SrAg2ZrF8 (Pmmm) by ML-r²SCAN -> mean electron effective mass 0.63 m_e
rubidium bromate (No. 160) by ML-r²SCAN -> mean electron effective mass 0.83 m_e
SrV2TeO8 (P1) by ML-r²SCAN -> mean electron effective mass 4.8 m_e
AlCsInSe3 (No. 2) by ML-r²SCAN -> mean electron effective mass 0.66 m_e
La3Pb2Po5Rb3S6Te3 (No. 2) by ML-r2SCAN+rVV10 -> mean electron effective mass 0.260 m_e
AlGaO8V4 (No. 194) by ML-r²SCAN -> mean electron effective mass 6.0 m_e
La2GeO4Se (Pbcm) by ML-r²SCAN -> mean electron effective mass 2.13 m_e
Br5CaK2Na (No. 36) by ML-r2SCAN+rVV10 -> mean electron effective mass 0.42 m_e
Ruddlesden-Popper Ba3S7Zr2 (No. 139) by ML-r²SCAN -> mean electron effective mass 0.275 m_e
AgBaS9Sb3Tb2 (No. 12) by ML-r2SCAN+rVV10 -> mean electron effective mass 0.44 m_e
La2O7TaY (No. 63) by ML-r²SCAN -> mean electron effective mass 1.76 m_e
barium gadolinium tantalate (No. 225) by ML-r²SCAN -> mean electron effective mass 0.67 m_e
BaAg2SiTe3S (P1) by ML-r2SCAN+rVV10 -> mean electron effective mass 0.36 m_e
AgAsS2 (P-1) by ML-r²SCAN -> mean electron effective mass 0.82 m_e
Be5In2Te8 (No. 119) by ML-r2SCAN+rVV10 -> mean electron effective mass 0.41 m_e
barium thiosilicate (No. 11) by ML-r2SCAN+rVV10 -> mean electron effective mass 0.88 m_e
As2Ge2O7 (No. 12) by ML-r²SCAN -> mean electron effective mass 0.84 m_e
Ge10S30Si3Sn2 (No. 84) by ML-r2SCAN+rVV10 -> mean electron effective mass 0.83 m_e
Cl7F9Ga3PtSm (No. 14) by ML-r²SCAN -> mean electron effective mass 11.1 m_e
LuO(NO3) (I-4) by ML-r²SCAN -> mean electron effective mass 5.3 m_e
Ag2BaSe2 (No. 166) by ML-r²SCAN -> mean electron effective mass 0.160 m_e
C24H10Cr2F4O10As2 (No. 87) by ML-r2SCAN+rVV10 -> mean electron effective mass 6.7 m_e
Lu2S3SeZn (No. 227) by ML-r²SCAN -> mean electron effective mass 0.233 m_e
P2O5 (P21/m) by ML-r2SCAN+rVV10 -> mean electron effective mass 0.60 m_e